Predictions of a model fitted to DFT for materials that may not exist:

ML-HSE06 run on triclinic BaMg6Si2As2 in #1, Si-site Cr (CrSi) (remark: further charges may be stable) finished: acceptor ionization energy (0/-) = 0.46 eV
ML-r²SCAN+rVV10 run on Zn(10-10)/monolayer InSe contact finished: work of adhesion W_adh for rigid separation = 0.33 J/m²
ML-r²SCAN+rVV10 run on a-Ga20Si27Se53 (at.%) (remark: a learned potential made the glass) finished: mass density = 3.96 g/cm3
ML-r2SCAN run on a-ZrO2/Ir3Be interface (remark: a learned potential made the glass) finished: work of adhesion W_ad for rigid separation = 2.69 J/m²
ML-r²SCAN+rVV10 run on tetragonal InPt8 (411) surface in #139 finished: surface formation energy = 2.08 J/m²
ML-r2SCAN run on orthorhombic Rb3CuGe4 in #59 finished: bulk elastic modulus = 18.7 GPa
ML-HSE06 run on orthorhombic SrCaH4 in #36 finished: estimated bandgap = 3.61 eV
ML-r2SCAN run on YAgCu2Al2 in P-3m1 finished: E_form = -0.33 eV atom⁻¹
ML-HSE06 with spin–orbit coupling run on junction between In0.375Ga0.625As0.8125Sb0.1875 and Hg0.4375Mg0.5625Se (substrate: InP(001)) (remark: this method failed a lab check) finished: CBO (Hg0.4375Mg0.5625Se relative to In0.375Ga0.625As0.8125Sb0.1875) = -0.02 eV
ML-r2SCAN run on rhombohedral Zr2ZnGa3 (11-23) surface in #166 finished: surface formation energy = 1.59 J/m²
ML-HSE06 run on Ca3PN in Pnma, (110) surface, from the bulk band edges finished: ionisation energy = 2.25 eV
ML-r2SCAN run on NbIr in Fd-3m, Nb and Ir on each other's sites, charge: 0 finished: energy cost of swapping two nearby atoms = 1.21 eV
ML-r2SCAN run on tetragonal La2PtCuAs2O2 in #115 finished: bulk elastic modulus = 91 GPa
ML-r²SCAN+rVV10 run on monolayer WS2 on VN(100) finished: work of adhesion W_adh for rigid separation = 0.57 J/m²
ML-r2SCAN run on tetragonal CaZrNi2Pt2 in #115 finished: E_form = -0.67 eV atom⁻¹
ML-r²SCAN+rVV10 run on Sn(100)/SrO(001) (remark: this method failed a lab check) finished: interface separation energy = 0.67 J/m²
ML-r2SCAN run on a-SiO2–La2O3–Y2O3–Sc2O3 (65.8 mol% SiO2, 26.2 mol% La2O3, 4 mol% Y2O3, 4 mol% Sc2O3) (remark: a learned potential made the glass) finished: estimated band gap including tail states = 4.55 eV
ML-r²SCAN+D3 run on a-Ge15S85 (at.%) (remark: a learned potential made the glass) finished: formation energy per atom = -0.08 eV atom⁻¹
ML-r2SCAN run on monoclinic La2ScNi4Ga2 in #12 finished: bulk elastic modulus = 92 GPa
an ML model of the study of adsorption in HSE06+D4 (starting from r²SCAN's structures) run on monoclinic Ca7Ge3N2 (010) surface in #12 finished: energy change on hydrogen adsorption using the HSE06 hybrid functional with Grimme's D4 dispersion = -0.89 eV
ML-HSE06 run on hexagonal Ba4OCl6 in #186 finished: estimated bandgap = 6.00 eV
ML-r2SCAN run on a-Hf0.55Mg0.45O1.03N0.34 (remark: a learned potential made the glass) finished: dielectric constant κ (static) = 17.6
ML-r²SCAN+rVV10 with HSE06 band edges run on tetragonal CdAs2(100)/orthorhombic FeP2(010) stack finished: VBO (CdAs2 relative to FeP2) = 0.56 eV
ML-r2SCAN run on tetragonal Ni4Ga3Sn2 in #139 finished: G-modulus = 35.5 GPa
ML-r²SCAN and HSE06 run on cuspidine-type Gd4Ga2O9 finished: ε_inf = 3.59
ML-r2SCAN run on tetragonal NaAu3Se4 (110) surface in #124 finished: ionisation energy = 4.94 eV
ML-r2SCAN run on orthorhombic Ca2ZrTeO7 in #61 finished: average linear thermal expansivity at T = 300 K = 7.4 ppm/°C
ML-HSE06 run on Cs2K8H3IBr8 in C2/c finished: estimated bandgap = 5.12 eV
ML-r²SCAN+rVV10 run on trigonal La2O3(0001)/tetragonal ThOSe(001) stack (remark: this method failed a lab check) finished: work of separation per unit area = 0.60 J/m²
ML-r²SCAN+rVV10 with HSE06 band edges run on cubic ZnS(110)/rhombohedral CuAlO2(01-12) stack finished: VBO (ZnS relative to CuAlO2) = -0.41 eV
ML-r2SCAN run on TlInSnF6 in P312 finished: hole mass = 3.09 m_0
an ML model of the study of adsorption in HSE06+D4 (starting from r²SCAN's structures) run on hexagonal ZrPt3Al2 (0001) surface in #194 finished: energy change on nitrogen adsorption using the HSE06 hybrid functional with Grimme's D4 dispersion = -0.42 eV